# Neural-network predictions for known or invented materials (not calculations)

Within ML-DFT-HSE06, Sn on In's site in InSb2S4Cl (C2/m) (remark: further charges may be stable) is found to have an ε(0/-1) − E_v of 1.60 eV.
Within ML-DFT-HSE06, a N atom occupying a S lattice site (N(S)) in Zn2Ag4GePtS8 (R3, rhombohedral) (remark: further charges may be stable) is found to have an ε(0/-1) − E_v of 0.43 eV.
A N atom occupying a Te lattice site (N(Te)) in HgCd2Te3 (Cmc21, orthorhombic) was studied in ML-r2SCAN+rVV10 with HSE06 band edges (remark: further charges may be stable), where its ε(0/-1) − E_v equals 0.02 eV.
A Bi atom occupying a Sn lattice site (Bi(Sn)) in Be2SnGeAs4 (I-4, tetragonal) was studied in ML-DFT-HSE06 (remark: further charges may be stable), where its ε(0/-1) − E_v equals 0.95 eV.
Within ML-r2SCAN+rVV10 with HSE06 band edges, C on Te's site in Cu2CdSiTe4 (I-42m) (remark: further charges may be stable) is found to have an ε(0/-1) − E_v of 0.16 eV.
S on Cl's site in AcCl3 (P63/m) was studied in ML-r2SCAN+rVV10 with HSE06 band edges (remark: further charges may be stable), where its ε(0/-1) − E_v equals 2.54 eV.
An O self-interstitial (O(i)) in xenotime ErPO4 was studied in ML-DFT-HSE06 (remark: further charges may be stable; 4f levels left out), where its ε(0/-1) − E_v equals 3.85 eV.
A vacant Rb site (Va(Rb)) in RbK2Ho(AsO4)2 (P-3m1, trigonal) was studied in ML-DD-RSH-CAM (remark: further charges may be stable; 4f levels left out), where its ε(0/-1) − E_v equals 2.46 eV.
Within ML-DFT-HSE06, Al on Si's site in BaSc2Si3O10 (P21/m) (remark: further charges may be stable) is found to have an ε(0/-1) − E_v of 0.91 eV.
Within ML-DFT-HSE06, a N atom occupying a Se lattice site (N(Se)) in LaCuSe2 (P21/c, monoclinic) (remark: further charges may be stable) is found to have an ε(0/-1) − E_v of 0.00 eV.
Within ML-r2SCAN with HSE06 band edges, an Y self-interstitial (Y(i)) in YAsO4 (C2/c, monoclinic) (remark: further charges may be stable) is found to have an ε(0/-1) − E_v of 4.27 eV.
An Al self-interstitial (Al(i)) in Pb3AlF9 (Pnma, orthorhombic) was studied in ML-DFT-HSE06 (remark: further charges may be stable), where its ε(0/-1) − E_v equals 5.08 eV.
Sn on Bi's site in TbBi2O4Br (P4/mmm) was studied in ML-DFT-HSE06 (remark: further charges may be stable; 4f levels left out), where its ε(0/-1) − E_v equals 1.62 eV.
A Co atom occupying a Mg lattice site (Co(Mg)) in orthoenstatite-type MgGeO3 was studied in ML-DD-RSH-CAM (remark: further charges may be stable), where its ε(0/-1) − E_v equals 6.80 eV.
Within ML-r2SCAN with HSE06 band edges, Cu in an interstitial position (Cu(i)) in KHF2 (I4/mcm, tetragonal) (remark: further charges may be stable) is found to have an ε(0/-1) − E_v of 7.70 eV.
N on O's site in SrWO4 (P4/nbm) was studied in ML-DFT-HSE06 (remark: further charges may be stable), where its ε(0/-1) − E_v equals 2.48 eV.
Within ML-DD-RSH-CAM, a Ca-on-Bi antisite (Ca(Bi)) in Ca2AgBiS4 (Fmm2, orthorhombic) (remark: further charges may be stable) is found to have an ε(0/-1) − E_v of 0.00 eV.
A Nd atom occupying a Ba lattice site (Nd(Ba)) in BaSnF6 (R-3, rhombohedral) was studied in ML-r2SCAN with HSE06 band edges (remark: further charges may be stable; 4f levels left out), where its ε(0/-1) − E_v equals 6.41 eV.
Within ML-DFT-HSE06, a Te atom occupying a Cl lattice site (Te(Cl)) in ScOCl (Pmmn, orthorhombic) (remark: further charges may be stable) is found to have an ε(0/-1) − E_v of 3.27 eV.
An Al atom occupying a Ge lattice site (Al(Ge)) in LiGe2P3 (Cmc21, orthorhombic) was studied in ML-DFT-HSE06 (remark: further charges may be stable), where its ε(0/-1) − E_v equals 0.13 eV.
A Cd-on-Se antisite (Cd(Se)) in Mg2CdSe3 (Cc, monoclinic) was studied in ML-DD-RSH-CAM (remark: further charges may be stable), where its ε(0/-1) − E_v equals 3.52 eV.
Within ML-DD-RSH-CAM, La on Cu's site in LaCuO2 (R-3m) (remark: further charges may be stable) is found to have an ε(0/-1) − E_v of 4.02 eV.
An O self-interstitial (O(i)) in BaFe2O2 (I41/amd, tetragonal) was studied in ML-DFT-HSE06 (remark: further charges may be stable), where its ε(0/-1) − E_v equals 0.82 eV.
A vacant Sr site (Va(Sr)) in Sr2Ge (Pnma, orthorhombic) was studied in ML-r2SCAN with HSE06 band edges (remark: further charges may be stable), where its ε(0/-1) − E_v equals 0.01 eV.
Within ML-DFT-HSE06, a N atom occupying an As lattice site (N(As)) in Ba2SnAs2 (P21/c, monoclinic) (remark: further charges may be stable) is found to have an ε(0/-1) − E_v of 0.91 eV.
A Br atom occupying an O lattice site (Br(O)) in RbAl7O2N6 (Pnma, orthorhombic) was studied in ML-r2SCAN+rVV10 with HSE06 band edges (remark: further charges may be stable), where its ε(0/-1) − E_v equals 4.28 eV.
A N atom occupying a S lattice site (N(S)) in CuZn2InS4 (I-42m, tetragonal) was studied in ML-DFT-HSE06 (remark: further charges may be stable), where its ε(0/-1) − E_v equals 0.63 eV.
A N atom occupying an O lattice site (N(O)) in Ta2O5 (Cm, monoclinic) was studied in ML-DFT-HSE06 (remark: further charges may be stable), where its ε(0/-1) − E_v equals 1.69 eV.
A K-on-Er antisite (K(Er)) in KErS2 (R-3m, rhombohedral) was studied in ML-DD-RSH-CAM (remark: further charges may be stable; 4f levels left out), where its ε(0/-1) − E_v equals 0.87 eV.
A N atom occupying a S lattice site (N(S)) in Li3AlS3 (Pnma, orthorhombic) was studied in ML-r2SCAN with HSE06 band edges (remark: further charges may be stable), where its ε(0/-1) − E_v equals 1.46 eV.
A Se-on-Ca antisite (Se(Ca)) in ordered CaSe0.25S0.75 (Pm-3m, cubic) was studied in ML-DD-RSH-CAM (remark: further charges may be stable), where its ε(0/-1) − E_v equals 2.55 eV.
Within ML-r2SCAN+rVV10 with HSE06 band edges, a N atom occupying a S lattice site (N(S)) in CaS (P3221, trigonal) (remark: further charges may be stable) is found to have an ε(0/-1) − E_v of 1.37 eV.